Surrogate-model predictions

Within ML-predicted HSE06, a complex of scandium in place of one silicon atom and zinc replacing a carbon atom in 4H-SiC is found to have a binding energy of the pair in charge state 0 of 1.21 eV.

Within ML-HSE06, B on Ge's site next to N on Si's site in zinc-blende SiGe (space group F-43m) (an ordered alloy) is found to have a binding energy of the neutral pair of 0.57 eV.

Within ML-estimated HSE06, an empty Ca lattice site with P at a site normally held by Ca as its nearest neighbour in fluorite CaF2 is found to have an energy released by the reaction P_Ca(+3) + v_Ca(-1) → P_Ca–v_Ca(+2) of 1.75 eV.

Within ML-predicted HSE06, the first-neighbour pair formed by S at a site normally held by O and the La-on-Hf substitution in polar orthorhombic HfO2 is found to have a binding energy (positive if they attract) (between neutral defects) of 1.36 eV.

A nearest-neighbor pair of the Si vacancy and Ga replacing a N atom in β-Si3N4 was studied in ML-predicted HSE06, where its binding energy associated with Ga_N(0) + v_Si(-3) → Ga_N–v_Si(-3) equals 3.85 eV.

The As_B substitutional defect immediately neighbouring the Be_B substitutional defect in h-BN was studied in ML-predicted HSE06, where its binding energy (positive if they attract) (between neutral defects) equals 3.11 eV.

A complex of substitutional Y on the Ti sublattice and a C interstitial in anatase TiO2 (space group I41/amd) was studied in ML-HSE06, where its binding energy with the Fermi level at mid-gap equals 0.49 eV.

The Ba_Al-C_N complex in wurtzite AlN was studied in ML-predicted HSE06, where its binding energy at E_F = the conduction band's bottom equals -0.81 eV.

Within ML-HSE06, a complex of interstitial Ni and one F atom in place of a host O atom at nearest-neighbour separation in alpha-Al2O3 (space group R-3c) is found to have a binding energy (positive if they attract) (F_O(-1) + Ni_i(-1) + e⁻ → F_O–Ni_i(-3)) of 1.53 eV.

Interstitial lithium beside the tungsten vacancy in 2H-WSe2 was studied in estimated HSE06, where its reaction energy gain for v_W(-1) + Li_i(+1) → v_W–Li_i(0) equals 0.69 eV.

As in place of one O atom paired with Y on the Si site in alpha-quartz SiO2 was studied in surrogate HSE06, where its energy lowering upon pairing, As_O(+1) + Y_Si(0) → As_O–Y_Si(+1) equals 3.71 eV.

A complex of a F_i interstitial and a Fe_i interstitial in zinc-blende CdTe was studied in ML-estimated HSE06, where its binding energy (positive if they attract) (between neutral defects) equals 1.29 eV.

Within estimated HSE06, Ti on Mg's site next to interstitial Be in periclase (MgO) is found to have a binding energy, neutral complex from neutral partners of 0.72 eV.

Within estimated HSE06, the Te_Sb-Ti_Ga complex in zinc-blende GaSb (space group F-43m) is found to have a binding energy (positive if they attract) (Te_Sb(+1) + Ti_Ga(+1) + 2 e⁻ → Te_Sb–Ti_Ga(0)) of 0.14 eV.

Within ML-predicted HSE06, Nb substituting for Ga next to a Ga atom at an interstitial site in α-GaN is found to have a binding energy (positive if they attract) (Nb_Ga(0) + Ga_i(+1) + e⁻ → Nb_Ga–Ga_i(0)) of 1.57 eV.

K on Sc's site next to interstitial N in bixbyite Sc2O3 was studied in ML-HSE06, where its binding energy (positive if they attract) (between neutral defects) equals 3.41 eV.

Within ML-predicted HSE06, the nearest-neighbour configuration of Te occupying one O site and the Zr_La substitutional defect in hexagonal La2O3 (space group P-3m1) is found to have an energy released by the reaction Te_O(+4) + Zr_La(+1) → Te_O–Zr_La(+5) of 0.66 eV.

Within estimated HSE06, Sc on Ga's site next to Si on As's site in zinc-blende GaAs (space group F-43m) is found to have a binding energy associated with Sc_Ga(0) + Si_As(-1) → Sc_Ga–Si_As(-1) of -0.11 eV.

Within ML-HSE06, the O-on-Ge substitution directly beside Ga at a site normally held by Ge in quartz-type GeO2 is found to have a binding energy for Ga_Ge(0) + O_Ge(+1) → Ga_Ge–O_Ge(+1) of 1.6 eV.

Within ML-predicted HSE06, a complex of the H_i defect and a single C atom replacing Ga at nearest-neighbour separation in beta-Ga2O3 (space group C2/m) is found to have an equilibrium binding energy at mid-gap of 0.81 eV.

Se on O's site next to interstitial O in crystalline InGaZnO4, with Ga and Zn ordered in rows was studied in estimated HSE06, where its binding energy when E_F lies at mid-gap equals 0.19 eV.

Within estimated HSE06, a nearest-neighbor pair of S substituting for O and a Br atom occupying an O site in bixbyite In2O3 (space group Ia-3) is found to have a fixed-charge binding energy (q = +1) of 0.21 eV.

Within ML-estimated HSE06, Li substituting for Zr as a nearest neighbour of the Mg_Hf substitutional defect in HfZrO4 (space group Pc) (an ordered alloy) is found to have an energy released by the reaction Li_Zr(0) + Mg_Hf(+1) → Li_Zr–Mg_Hf(+1) of 1.45 eV.

Within ML-estimated HSE06, one F atom in place of a host C atom adjacent to Be at a site normally held by C in diamond is found to have an association energy for Be_C(-2) + F_C(+1) → Be_C–F_C(-1) of 6.05 eV.